Predictions of a model fitted to DFT for real and hypothetical materials (not first-principles results).

La4Cu3TeO12 [P63/mmc]
functional: ML-r²SCAN+U
E(lowest non-FM order) − E(FM): -13 meV per magnetic atom

MnGa4 [I4/mmm, tetragonal]
functional: ML-DFT-r2SCAN
E(lowest non-FM order) − E(FM): -44 meV per magnetic atom

NbCu6As3O16 [P-62c, hexagonal]
functional: ML-r²SCAN+U+rVV10
E(lowest non-FM order) − E(FM): -15 meV per magnetic atom

Hf2VN4 [P4/nmm, tetragonal]
functional: ML-DFT-r2SCAN
E(lowest non-FM order) − E(FM): -6 meV per magnetic atom

MoRu3 [P-6m2, hexagonal]
functional: ML-DFT-r2SCAN
E(lowest non-FM order) − E(FM): 1 meV per magnetic atom

MnTl2SiTe2Se2 [I-42m, tetragonal]
functional: ML-r²SCAN+rVV10
E(lowest non-FM order) − E(FM): -21 meV per magnetic atom

Co18Ni14IrRh8Ag2 [R-3m, rhombohedral]
functional: ML-DFT-r2SCAN
E(lowest non-FM order) − E(FM): 28 meV per magnetic atom

Ir4Pd5Sb [P4/m]
functional: ML-DFT-r2SCAN
E(lowest non-FM order) − E(FM): 0 meV per magnetic atom